trigonal SiO2(01-11) deposited on Ba3W2O9(01-12) by ML-r2SCAN+rVV10 (remark: this method failed a lab check) => W_sep 1.46 J m⁻²
LiZnN(110) deposited on Cs2HgO2(110), lattice match 3 by ML-r2SCAN+rVV10 (remark: this method failed a lab check) => W_sep 0.74 J m⁻²
KN3(001) deposited on NaHF2(11-20), lattice match 2 by ML-r2SCAN+rVV10 (remark: this method failed a lab check) => W_sep 0.32 J m⁻²
FeF2(001) deposited on CaS(100) by ML-r2SCAN+rVV10 (remark: this method failed a lab check) => W_sep 1.12 J m⁻²
Fddd TiSi2(111) on Fddd SrN6(001) by ML-r2SCAN+rVV10 (remark: this method failed a lab check) => W_sep 0.62 J m⁻²
PdTe2(0001) deposited on TiNiGe(110) (F-43m), lattice match 2 by ML-r2SCAN+rVV10 (remark: this method failed a lab check) => W_sep 1.95 J m⁻²
body-centered cubic W(110) deposited on PbS(110) by ML-r2SCAN+rVV10 (remark: this method failed a lab check) => W_sep 2.34 J m⁻²
MgAs4(100) deposited on CuCrO2(1-102), lattice match 2 by ML-r2SCAN+rVV10 (remark: this method failed a lab check) => W_sep 0.82 J m⁻²
MnSe(100) deposited on La2TiO5(001) by ML-r2SCAN+rVV10 (remark: this method failed a lab check) => W_sep 1.11 J m⁻²
Ni3Sn4(100) deposited on Ca4Bi2O(001) by ML-r2SCAN+rVV10 (remark: this method failed a lab check) => W_sep 1.54 J m⁻²
CeO2(111) deposited on CrBr3(0001) by ML-r2SCAN+rVV10 (remark: this method failed a lab check) => W_sep 0.28 J m⁻²
SrCaSn(001) deposited on PbZrO3(011), lattice match 3 by ML-r2SCAN+rVV10 (remark: this method failed a lab check) => W_sep 1.54 J m⁻²
YB6(110) deposited on Na2S5(011) by ML-r2SCAN+rVV10 (remark: this method failed a lab check) => W_sep 1.72 J m⁻²
RbBr(100) deposited on cubic ZrO2(111) by ML-r2SCAN+rVV10 (remark: this method failed a lab check) => W_sep 0.28 J m⁻²
tetragonal GeO2(100) deposited on zinc-blende BN(110) by ML-r2SCAN+rVV10 (remark: this method failed a lab check) => W_sep 1.18 J m⁻²
BaTe3(100) deposited on BaZrO3(100) by ML-r2SCAN+rVV10 (remark: this method failed a lab check) => W_sep 0.39 J m⁻²
Sc2O3(100) deposited on Ta(100), lattice match 4 by ML-r2SCAN+rVV10 (remark: this method failed a lab check) => W_sep 2.40 J m⁻²
6H SiC(0001)B on Pnnm PtGe2(010) by ML-r2SCAN+rVV10 (remark: this method failed a lab check) => W_sep 2.95 J m⁻²
Sc2C(0001) deposited on t-HfO2(100), lattice match 4 by ML-r2SCAN+rVV10 (remark: this method failed a lab check) => W_sep 2.05 J m⁻²
Nd2O3(0001) deposited on In6S7(100) by ML-r2SCAN+rVV10 (remark: this method failed a lab check) => W_sep 0.70 J m⁻²
CuGaO2(01-12) deposited on SbI3(0001) by ML-r2SCAN+rVV10 (remark: this method failed a lab check) => W_sep 0.37 J m⁻²
CsS(011) deposited on GaP(100) by ML-r2SCAN+rVV10 (remark: this method failed a lab check) => W_sep 0.47 J m⁻²
TaNi3(100) deposited on ZnSe(100) by ML-r2SCAN+rVV10 (remark: this method failed a lab check) => W_sep 2.08 J m⁻²
CdTe(100) deposited on OsSi(100), lattice match 2 by ML-r2SCAN+rVV10 (remark: this method failed a lab check) => W_sep 1.73 J m⁻²
F-43m BeS(110) on P4/mmm CoPt(001) by ML-r2SCAN+rVV10 (remark: this method failed a lab check) => W_sep 1.73 J m⁻²
PtSi(011) deposited on Ge(111) by ML-r2SCAN+rVV10 (remark: this method failed a lab check) => W_sep 2.12 J m⁻²
KErS2(0001) deposited on ZrS2(0001) by ML-r2SCAN+rVV10 (remark: this method failed a lab check) => W_sep 0.40 J m⁻²
LaB6(111) deposited on SrMg(111) by ML-r2SCAN+rVV10 (remark: this method failed a lab check) => W_sep 1.41 J m⁻²
Sr(0001) deposited on Hf3Si2(100) by ML-r2SCAN+rVV10 (remark: this method failed a lab check) => W_sep 1.78 J m⁻²
InSb(110) deposited on Ag(111) by ML-r2SCAN+rVV10 (remark: this method failed a lab check) => W_sep 1.26 J m⁻²
TiW(100) [bcc (100)] deposited on VRh3(100), lattice match 2 by ML-r2SCAN+rVV10 (remark: this method failed a lab check) => W_sep 5.32 J m⁻²
Pa-3 CoS2(100) on C2/m As2Te3(001), fit 2 by ML-r2SCAN+rVV10 (remark: this method failed a lab check) => W_sep 0.41 J m⁻²